Surrogate-model predictions

At the ML-predicted r2SCAN+rVV10 level, Ta$_3$N$_5$(110) (pseudobrookite type) with a Re(0001) overlayer (remark: this method failed its lab check) shows an ideal work of separation of 2.75 J/m². At the ML-predicted r2SCAN+rVV10 level, Fm-3m ErAs(100) on P63/mmc Cd(10-11) shows an ideal work of separation of 1.07 J/m². At the ML-predicted r2SCAN+rVV10 level, KNdS$_2$(0001)/MgO(100) shows an ideal work of separation of 0.22 J/m². At the ML-predicted r2SCAN+rVV10 level, P21/m Ta2Se3(10-1) on Pm-3n V3Si(100) shows an ideal work of separation of 1.85 J/m². According to ML-predicted r2SCAN+rVV10, Bi$_3$Se$_4$(0001)/TiRu(111) has an ideal work of separation of 2.45 J/m². According to ML-predicted r2SCAN+rVV10, P-421c Pd4Se(110) on Pnma ZrGe(110) has an ideal work of separation of 3.48 J/m². According to ML-predicted r2SCAN+rVV10, Ni$_5$Ge$_3$(100)/CuTe(001) has an ideal work of separation of 1.2 J/m². According to ML-predicted r2SCAN+rVV10, Ti$_5$Se$_4$(100)/TbMg(111) has an ideal work of separation of 1.71 J/m². At the ML-predicted r2SCAN+rVV10 level, hexagonal Co(10$\bar{1}$0)/Bi$_2$O$_2$Te(103) (remark: this method failed a lab check: work of separation) shows an ideal work of separation of 1.84 J/m². At the ML-predicted r2SCAN+rVV10 level, tetragonal MoO$_2$(001)/Mg$_2$SiO$_4$(010) (remark: this method failed a lab check: work of separation) shows an ideal work of separation of 2.13 J/m². According to ML-predicted r2SCAN+rVV10, ZrRu(110)/ScNi$_2$(110) has an ideal work of separation of 3.9 J/m². According to ML-predicted r2SCAN+rVV10, LaS(100)/V(100) has an ideal work of separation of 1.98 J/m².